Estimated by a model fitted to DFT

With ML-estimated HSE06, we obtain for an Al–Be defect pair (Al_Si–Be_C) in 4H-CSi (remark: shallow levels aren't counted) a charge-state transition level (0/−1) referenced to the VBM of 0.96 eV.
Calculations on P on Si's site next to Zr on Si's site in β-Si3N4 (P63/m) with estimated HSE06 (remark: shallow levels aren't counted) yield a charge-state transition level (+1/−1) referenced to the VBM of 3.65 eV.
Calculations on a defect pair of Sn replacing B and Cu replacing B in h-BN (P6₃/mmc) with ML-HSE06 (remark: shallow levels aren't counted) yield a charge-state transition level (0/−1) referenced to the VBM of 2.33 eV.
Calculations on Pd on Si's site next to interstitial C in diamond cubic Si (Fd-3m) with estimated HSE06 (remark: shallow levels aren't counted) yield a charge-state transition level (0/−1) referenced to the VBM of 0.75 eV.